Estimated by a model fitted to DFT

Q: What does ML-estimated r²SCAN+rVV10 give for TiRe(110) [Pm3̄m] grown on BaPd(010) [Cmcm]?
A: The work of separation is 1.96 J/m^2.

Q: What does ML-estimated r²SCAN+rVV10 give for V(100) [Im3̄m] grown on ScB₁₂(110) [Fm3̄m]?
A: The work of separation is 6.35 J/m^2.

Task: estimate the ML-estimated r²SCAN+rVV10 result for Ti₃B₄(001) [Immm] grown on Al₂O₃(011̄2) [R3̄c] (remark: this method failed a lab check: work of separation).
Answer: work of separation 1.72 J/m^2

Task: estimate the ML-estimated r²SCAN+rVV10 result for CdS(0001)B [P6₃mc] grown on AlAs(111)A [F4̄3m].
Answer: work of separation 2 J/m^2